Estimated by a model fitted to DFT

cubic ScPd3(111) on top of cubic YH2(111)
functional: ML-r2SCAN+rVV10
work of separation: 2.27 J/m²

Au(001) on SrF2(110) (fluorite structure)
functional: ML-r2SCAN+rVV10
remark: this method failed a lab check: a work of adhesion's change between two substrates
work of separation: 0.52 J/m²

cubic CaF2(110) on top of orthorhombic Zn2PN3(100)
functional: ML-r2SCAN+rVV10
work of separation: 0.84 J/m²

cubic NdZn(100) on top of cubic ZnS(110)
functional: ML-r2SCAN+rVV10
remark: this method failed a lab check: work of separation
work of separation: 1.95 J/m²

hexagonal Re(10-11) on top of hexagonal AlN(11-20)
functional: ML-r2SCAN+rVV10
remark: this method failed a lab check: work of separation
work of separation: 2.85 J/m²

hexagonal Ti(10-10) on top of tetragonal ZrH2(101)
functional: ML-r2SCAN+rVV10
work of separation: 3.17 J/m²

P4/nmm BiOI(001) on Pnma SrHfO3(010)
functional: ML-r2SCAN+rVV10
work of separation: 0.49 J/m²

Imm2 Cu2GeTe3(101) on Fm-3m Pd(111)
functional: ML-r2SCAN+rVV10
work of separation: 2.26 J/m²

R3m InSe(0001) on P63/mmc Sc2O2S(0001)
functional: ML-r2SCAN+rVV10
work of separation: 0.24 J/m²

cubic TbMg(100) on top of tetragonal Pd4Se(110)
functional: ML-r2SCAN+rVV10
work of separation: 4.13 J/m²

cubic FeCo(110) on top of orthorhombic LaLuO3(100)
functional: ML-r2SCAN+rVV10
remark: this method failed a lab check: work of separation
work of separation: 1.72 J/m²

tetragonal Nb3B2(100) on top of cubic NbC(100)
functional: ML-r2SCAN+rVV10
work of separation: 4.17 J/m²